Approximate values from a learned model for known or invented materials (not simulated directly):

Calculations on Zr5Te4 on 6H-SiC(0001) with ML-r²SCAN with HSE06 band edges (remark: this method failed a lab check) yield a Schottky barrier Φ_n of 0.78 eV.

Calculations on La4IrPS2 (space group P2/m) with ML-r²SCAN+rVV10 yield a predicted energy band gap of 0.00 eV.

Calculations on the Al(i) defect in In3AlO6 (space group P-1) (in the growth limit that most favours this defect) with ML-r²SCAN with HSE06 band edges (remark: further charges may be stable) yield a formation energy with the Fermi level at midgap of 0.30 eV.

With ML-LDA, we obtain for a (0001)-oriented surface of U2Sn (space group P63/mmc) a surface energy per unit area of 1.53 J m⁻².

With ML-r²SCAN+U, we obtain for a (010)-oriented surface of zinc molybdenum oxide (space group C2/c) a surface energy per unit area of 0.31 J m⁻².

Calculations on Co7Ge4 (space group P63/mmc) with ML-PBEsol yield a shear modulus of 73 GPa.

Calculations on ZrC/diamond(001) with ML-r2SCAN yield a specific interfacial energy of 4.44 J m⁻².

Calculations on a (101)-oriented surface of Ba2Ga (space group I4/mcm) with ML-r2SCAN yield a work function Φ of 2.16 eV.

With ML-r2SCAN, we obtain for LuNbN2 (space group Pnma) a shear modulus of 149 GPa.

With ML-r2SCAN, we obtain for the V(Ga)⁰ defect in Ni15GaAl4 (space group P4/mmm) (Ga-rich limit) an E_form of 2.93 eV.

Calculations on KNaCl2 (space group P213) with ML-r2SCAN yield a static dielectric constant of 6.09.

Calculations on Co2(SeO3)Cl2 (space group P21/m) with ML-r²SCAN+U+rVV10 yield a conduction-band effective mass of 22.5 mₑ.

Calculations on Sc4Ag2SbAsS8 (space group P-4) with an ML model of an optimally tuned hybrid with spin-orbit coupling yield a predicted energy band gap of 1.15 eV.

Calculations on La6Zn2FePb3S15 (space group I4/mcm) with ML-r²SCAN+D4 yield an E_f of -1.69 eV atom⁻¹.

With ML-r²SCAN+rVV10, we obtain for a (010)-oriented surface of Ge2Pt (space group Pnma) a surface energy per unit area of 1.32 J m⁻².

With ML-r²SCAN and r²SCAN+rVV10, we obtain for Na6AlIn3Ga2S12 (space group C2/c) a static dielectric constant of 11.6.

With ML-r2SCAN, we obtain for amorphous GeO2/Al2O3-doped SiO2 (7.2 mol% GeO2 and 2.6 mol% Al2O3) (remark: a learned potential made the glass) an ε(0) of 3.96.

With ML-HSE06+SOC, we obtain for the Si1−xGex (x = 0.90625)/InxAl1−xAs (x = 0.1875) heterojunction, strained to In0.25Ga0.75As (110) (remark: this method failed a lab check) a VBM of Si0.09375Ge0.90625 relative to In0.1875Al0.8125As of 1.08 eV.

Calculations on La0.5Bi0.5Ga0.75In0.25O3/LaGaO3 on CaTiO3(001) with an ML model of a dielectric-dependent hybrid+SOC (remark: this method failed a lab check) yield a VBM of La0.5Bi0.5Ga0.75In0.25O3 relative to LaGaO3 of 0.96 eV.

Calculations on a-Te43S31Si22Ge4 with ML-r²SCAN+rVV10 (remark: a learned potential made the glass) yield a formation energy of -0.26 eV atom⁻¹.

With an ML model of the study of a defect (r²SCAN+rVV10, against HSE06's band edges), we obtain for the H(i) defect in Bi2O2(SO4) (space group C2/c) (remark: further charges may be stable) a defect formation energy E_f (E_F at midgap, most favorable chemical potentials) of 0.74 eV.

With ML-r²SCAN+rVV10, we obtain for Pmc21 ScAlN2(100) [wurtzite (11-20)] on I4/mmm In(101) (remark: this method failed a lab check) a work of separation of 1.26 J m⁻².

With ML-r²SCAN with hybrid band edges, we obtain for the a-Hf0.5Mg0.5O1.09N0.27/SiGe3 insulator-semiconductor interface (remark: a learned potential made the glass; this method failed a lab check) a conduction band offset (CBO, Hf0.5Mg0.5O1.09N0.27 relative to SiGe3) of 2.08 eV.

Calculations on the Co3Ag/a-HfO2 interface with ML-r2SCAN (remark: a learned potential made the glass) yield an unrelaxed W_sep of 0.85 J m⁻².